Estimated by a model fitted to DFT

Formula; Case; Method; Result
SiC; Fe substituting Si and migrating via a Si vacancy carrying total charge -1, 3C; ML-r2SCAN; activation energy for migration 4.13 eV
Y2O3; Te_O bound to a nearest-neighbour O vacancy in the +2 charge state, bixbyite; ML-estimated HSE06; hopping barrier for long-range diffusion 2.4 eV